Calculated results with some random noise added

Calculations on Nb on Hf's site next to a vacancy of Hf in baddeleyite-type HfO2 with approximate HSE06 (remark: Nb_Hf–v_Hf(-4) may not be converged; Nb_Hf–v_Hf can rearrange into a lower defect) yield a -3/-4 ionization level above the VBM of 4.74 eV.

With approximate HSE06, we obtain for a single Al vacancy adjacent to one S atom in place of a host N atom in 2H-AlN (remark: S_N–v_Al can rearrange into a lower defect; v_Al can rearrange into a lower defect) a defect-pair binding energy for S_N(+1) + v_Al(-3) → S_N–v_Al(-2) of 3.78 eV.